Estimates, from a fitted model

For each compound: ML-estimated Debye temperature Θ_D [kelvin]; ML-estimated atomic volume [Å³]
CeSi₀.₉B₀.₁Pt₃, 230, 17.62
CeCuBi₂ (P4/nmm, no. 129), 180, 25.7
Ba₂Cd₃Te₆, 160, 34.5
VTe₀.₂Se₁.₈, 210, 20.4
HoCuAsO, 270, 15.45
Ir₀.₉Pt₀.₁, 360, 14.22
Sc₂CoCu₅B₂, 410, 12.10
Y2Zn, 260, 26.3
CaN₇, 390, 13.37
FeNi₂Te₂, 200, 18.04
Ta2Cr3.72C0.28, 430, 13.61
ordered Ca₀.₅Sr₀.₅N₂, 370, 14.34
EuAlPt, 210, 21.2
SrCu₂As₁.₉₄Sb₀.₀₆, 260, 19.05
Im-3m OGa, 380, 14.54
HfAu₀.₉₈Al₁.₀₂, 290, 17.76
Fe₆CCr₆ (Fd-3m, no. 227), 530, 11.12
Hf₀.₁Ti₀.₉, 340, 18.08
BaPtPb₂, 150, 28.6
Fm-3m RhCu2Se, 240, 14.51
Co₀.₉Au₀.₁, 380, 11.85
NdFeSi, 310, 19.13
EuZnHg, 170, 24.9
IrAuO₄F₄, 180, 15.05
CaNiAsF, 310, 16.06
SrCr2In2, 230, 23.9
Cr₀.₁₈Mn₀.₈₂P, 570, 12.62
Al₂LaRh₃, 420, 17.06
Er₅Si₂Ge₄, 310, 21.2
TaFeP, 460, 12.79
CaCoGe₂Y (C2/m, no. 12), 330, 20.3
YbRh₆Ge₄, 320, 15.11